Rough figures, taken from calculations and perturbed at random.

For the top of the highest hop in which the guest moves for oxygen-vacancy-assisted migration of oxygen-site carbon in α-quartz silica (P3221, q=-2) (remark: The r2SCAN search in the smaller supercell gave a path whose top lies 0.4 eV above this path's highest saddle in that same cell; In r2SCAN a form with the empty site further from the guest, or the host further rearranged, lies up to 0.8 eV below the lowest compact form; The r2SCAN search in 72 sites also met a path whose top is at only about 4.2 eV; The lowest form's or the saddle's largest moves, in the smaller cell and then in HSE06, add up to over 0.8 Å, so HSE06's value is less sure), the approximate DFT-HSE06 value is 4.6 eV.
For a system consisting of a bilayer with PtSSe on top of Mo0.25W0.75Se2 (remark: this method failed a lab check: barrier for holes), the approximate r2SCAN+rVV10 with HSE06 band edges hole barrier from the lower sheet into the upper is about 0.78 eV.
If you need the transition level above valence band (+1/-1) for the scandium-hydrogen pair (Sc_Al–H_i) in w-aluminum nitride, approximate PBE0 gives 3.20 eV.
Going by approximate DFT-r2SCAN, the migration barrier (in all three dimensions) for Si migration by the vacancy mechanism in C (Fd-3m, diamond-cubic, on C's site, paired with a vacancy of C, charge -2) should be about 7.6 eV.
Estimated binding energy (positive if they attract) (Fermi level at mid-gap) for the germanium-sodium pair (Ge_Si–Na_i) in c-silicon (approximate DFT-HSE06): 0.2 eV.
Q: What is the approximate DFT-HSE06 segregation energy (from the interior of Al0.25Ga0.75N) for the Al0.25Ga0.75N/GaN(0001) heterostructure with an interfacial N atom replaced by Se (2D concentration of 2.85×10¹⁴ atoms per cm²)? A: -0.12 eV.
Based on approximate HSE06+SOC, the hole barrier from the first layer into the second for the interface of Zn0.5625Cd0.4375S0.5625Te0.4375 with HgCdS (18.75% Hg) grown on InP(110) is estimated at 0.64 eV.
The binding energy (positive if they attract) (between neutral defects) for the gold-tin pair (AuSi–SnSi) in c-silicon, according to approximate DFT-HSE06, is about 0.4 eV.
What does approximate DFT-r2SCAN give for the segregation energy (from the interior of Si0.5Ge0.5) of an interstitial Li atom at the Si0.5Ge0.5-on-Si(001) interface (2D concentration of 1.69×10¹⁴ atoms per cm²) (remark: the alloy is an ordered stand-in)? about -0.05 eV.
If you need the transition level below conduction band (+2/0) for an oxygen vacancy (VO) in hafnon (hafnium silicate), approximate DFT-HSE06 gives 4.01 eV.
We consider nitrogen-vacancy-assisted migration of nitrogen-site carbon in hexagonal boron nitride (P63/mmc, q=0), for which the approximate DFT-HSE06 migration barrier (in all three dimensions) is about 6.0 eV.
